Approximate values: calculated results with some random noise added.

The approximate HSE06 hybrid DFT result for the energy to transfer the dopant from the In0.5Ga0.5P interior to the interface of S replacing As or P at the interface of In0.5Ga0.5P grown on GaAs(001) (1.56×10¹⁴ per cm²) is 0.04 eV.
This section concerns Cl in an interfacial interstitial site of the Si0.75Ge0.25/Si(001) heterostructure (1.69×10¹⁴ per cm²) (remark: the alloy is an ordered stand-in), whose energy to transfer the dopant from the Si0.75Ge0.25 interior to the interface in approximate HSE06 hybrid DFT is about 0.02 eV.
For the W_sep of Ti2AlC(0001) covered by Ta3B2(100), approximate r2SCAN+rVV10 yields about 4.47 J/m^2.
For the ΔE relative to the closest pair (lowest found, q = -1, d = 4.36 Å) of vanadium replacing Si neighboring Be replacing Si in 4H-SiC (P6_3mc), approximate r2SCAN meta-GGA yields 0.87 eV.
With the approximate r2SCAN+rVV10 with HSE06 band edges functional, the VBM of the bottom layer relative to the top layer for a ZrSeS/WTe2 van der Waals heterostructure (remark: unreliable, as it has next to no gap; this method failed a lab check: barrier for holes) works out to about 1.47 eV.
Density functional theory with approximate PBE0 puts the charge-state transition level (+1/-1) referenced to the VBM for a Cu interstitial neighboring S replacing O (Cu_i–S_O) in monoclinic HfO2 (remark: a level of S_O–Cu_i may be missing) at about 4.64 eV.
For the migration barrier for 3D percolation of Ti interstitial migration in cubic InP (F-43m, zinc-blende, charge state +4), approximate r2SCAN meta-GGA yields 2.0 eV.
The predicted per-defect segregation energy for a (10-11) grain boundary in Ru with C in hole 3 and C for its tight atom, using approximate r2SCAN (Ansatz, relaxing), is -0.68 eV.
For a MoTeSe/MoSe2 van der Waals heterostructure, the approximate r2SCAN+rVV10 with HSE06 band edges CBM of the top layer relative to the bottom layer is about -0.39 eV.
We report the approximate HSE06 hybrid DFT migration barrier for 3D percolation for Au interstitial migration in cubic BAs (F-43m, zinc-blende, charge state +1) as about 0.82 eV.
When Ru solute in W at 700 K is treated with approximate r2SCAN meta-GGA, the grain boundary segregation energy for the lowest-energy site is -1.8 eV.
At the approximate HSE06 hybrid DFT level, the energy to transfer the dopant from the Si0.75Ge0.25 interior to the interface for Na in an interfacial interstitial site of the Si0.75Ge0.25/Si(001) heterostructure (1.69×10¹⁴ per cm²) (remark: the alloy is an ordered stand-in) is 0.1 eV.
With approximate HSE06 hybrid DFT, the energy difference ΔE for Si-site substitution in the first Si0.75Ge0.25 atomic layer, measured from the main interface site for zinc substituted for germanium or silicon at the interface of Si0.75Ge0.25 grown on Si(001) (1.69×10¹⁴ per cm²) (remark: the alloy is an ordered stand-in) is about 0.07 eV.
Method: approximate HSE06 hybrid DFT; property: charge-state transition level (0/-1) under the CBM; structure: S replacing N neighboring Ca replacing Al (S_N–Ca_Al) in wurtzite AlN (P6_3mc) (remark: at or just beyond a band edge in HSE06); value: -0.02 eV.
For Ti replacing Hf (Ti_Hf) in monoclinic HfZrO4 (Pc, an ordered alloy), approximate r2SCAN meta-GGA gives the acceptor ionization energy (0/-1) as 3.57 eV.
In approximate HSE06 hybrid DFT, the metastable charge-state transition level (-1/-2) under the CBM associated with Ca on Hf's site next to Si on Hf's site in monoclinic HfO2 (P21/c) is 4.08 eV.
